A fitted model's guesses (not first-principles results):

Task: estimate the ML-r²SCAN with HSE06 band edges result for a Ca atom occupying a Zn lattice site (CaZn) in tetragonal zinc silicon phosphide (space group I-42d) (optimal growth conditions for forming the defect) (remark: further charges may be stable).
Answer: defect formation energy E^f for a mid-gap Fermi level 1.99 eV

Q: What does ML-HSE give for tetragonal Li2Zn2OSe2Cl2 (space group I-4m2)?
A: The predicted bandgap energy is 2.31 eV.

Task: estimate the ML-r²SCAN result for orthorhombic LiAg2F4 (space group Fddd).
Answer: predicted bandgap energy 0.00 eV

Q: What does ML-r²SCAN give for orthorhombic Sc4In8Cu3Pd3 (space group Imm2)?
A: The formation energy per atom is -0.49 eV/atom.

Q: What does ML-r²SCAN+rVV10 give for the (0001) surface of Ga2NP (space group R3m)?
A: The valence band maximum below the vacuum level is 5.61 eV.

Q: What does ML-r²SCAN give for a Sc3CoC4/GaSb (110) stack?
A: The interfacial energy σ is 0.18 J m-2.

Q: What does ML-r²SCAN give for cubic Ba4Bi3MgO12 (space group Im-3m)?
A: The predicted bandgap energy is 0.00 eV.

Q: What does ML-r²SCAN give for orthorhombic Sr3Si2O7(001) surface (space group Cmc2_1)?
A: The valence band maximum below the vacuum level is 4.04 eV.

Task: estimate the ML-r²SCAN result for NbAl3 on F-terminated diamond(001).
Answer: interfacial energy σ -2.52 J m-2

Task: estimate the ML-RPBE result for the (100) surface of SmU3Al2Ag6Ir28 (space group C2/m).
Answer: DFT-RPBE adsorption energy E_ads of H -0.37 eV

Task: estimate the ML-r²SCAN result for a neutral Te monovacancy (VTe) in tetragonal Sr2Au2Te2OF2 (space group I4/mmm) (in the tellurium-rich limit).
Answer: E_f 0.86 eV

Task: estimate the ML-r²SCANh result for orthorhombic TiGeWO6 (space group Cmmm) (remark: without LO-TO splitting).
Answer: highest phonon wavenumber at q = 0 (without LO–TO splitting) 834 1/cm

Q: What does ML-r²SCAN with HSE06 band edges give for Ru2B3 on AlGaN2(000-1) (remark: this method failed a lab check)?
A: The Ec − EF at the interface is 1.55 eV.

Q: What does ML-r²SCAN give for orthorhombic Hf2NiCu (space group Amm2)?
A: The ħω_p is 3.48 eV.

Q: What does ML-r²SCAN give for orthorhombic YMnCo(001) surface (space group Imma)?
A: The work function is 3.18 eV.

Task: estimate the ML-r²SCAN+rVV10 with HSE06 band edges result for the Ta2Te3 (20-1)/ferroelectric orthorhombic HfO2 (100) interface (remark: this method failed a lab check).
Answer: Ec − EF at the interface 2.60 eV

Task: estimate the ML-r²SCAN result for a Sb/AlP (001) stack.
Answer: interfacial energy σ 0.83 J m-2

Q: What does ML-GGA-PBEsol give for tetragonal Co3Si5(112) surface (space group P-4n2)?
A: The work function is 4.94 eV.

Task: estimate the ML-r²SCAN result for cubic Mo3Co2C(210) surface (space group P4_132).
Answer: work function 4.25 eV

Q: What does ML-r²SCAN+rVV10 give for a dilute B impurity in rhombohedral bismuth (space group R-3m)?
A: The solution energy relative to the elemental solute is 3.03 eV.

Q: What does ML-r²SCAN give for hexagonal Ta2V3Si (space group P6_3/mmc)?
A: The resistivity ρ at 300 K is 69 μΩ cm.

Task: estimate the ML-r²SCAN and r²SCAN+rVV10 result for orthorhombic Ra2CdP2 (space group Ibam).
Answer: optical permittivity ε_opt 8.5

Task: estimate the ML-r²SCAN result for cubic ZrTa7Sn (space group F-43m).
Answer: shear modulus G 52 GPa

Task: estimate the ML model of the study of adsorption in HSE06 (starting from r²SCAN+rVV10's structures) result for monoclinic AgSb2Te3Br(210) surface (space group P2_1/m).
Answer: energy of adsorption of CO from the Heyd–Scuseria–Ernzerhof (HSE06) functional -0.14 eV